Neural-network predictions for possibly hypothetical materials (not simulated directly)

## Al4Ge2InNi in R-3m, no. 166
ML-r2SCAN meta-GGA results
universal anisotropy index: 0.4

## Ta(NO3)(SeO3) in C2/c
ML-r2SCAN+rVV10 results
universal anisotropy index: 4